Approximate values from a learned model for possibly hypothetical materials (not calculations)

At the ML-r2SCAN+U level, Pd3O4F2 (#14) shows an electron band mass of 1.9 m₀.
At the ML-r2SCAN+rVV10 level, Ta2BaS6 (#162) shows an electron band mass of 1.4 m₀.
According to ML-DFT-r2SCAN, NaSrF4 (#113) has an electron band mass of 14 m₀.
At the ML-DFT-r2SCAN level, Pt2Os3Sr5F30 (#167) shows an electron band mass of 33 m₀.